Surrogate-model predictions for materials that may not exist

We ran ML-r2SCAN+rVV10 with HSE06 band edges on Pt2Ge (10-10)/YAlO3 (001), lattice match 3 (remark: this method failed a lab check) and found that its electron barrier is 4.07 eV.

We ran ML-r2SCAN+rVV10 with HSE06 band edges on Pm-3n V3Sb(111) on P21/c La2Si2O7(001) (remark: this method failed a lab check) and found that its electron barrier is 2.53 eV.

We ran ML-r2SCAN+rVV10 with HSE06 band edges on ZrSiS (001)/La2SiO5 (100) (remark: this method failed a lab check) and found that its electron barrier is 4.34 eV.

When Ti3Al (0001)/GaP (110) is calculated with ML-r2SCAN+rVV10 with HSE06 band edges (remark: this method failed a lab check), the electron barrier is 1.00 eV.

We ran ML-r2SCAN+rVV10 with HSE06 band edges on IrSi (010)/Bi2Se3 (0001) (remark: this method failed a lab check) and found that its electron barrier is -0.77 eV.

We ran ML-r2SCAN+rVV10 with HSE06 band edges on Im-3m Fe(110) on I-42d AgInSe2(110) (remark: this method failed a lab check) and found that its electron barrier is -0.43 eV.

We ran ML-r2SCAN+rVV10 with HSE06 band edges on P4/mmm FeNi(100) on Pmn21 Cu2CdGeS4(110) (remark: this method failed a lab check) and found that its electron barrier is 0.70 eV.

When AlB2 (10-11)/ZrGeO4 (001) is calculated with ML-r2SCAN+rVV10 with HSE06 band edges (remark: this method failed a lab check), the electron barrier is 1.07 eV.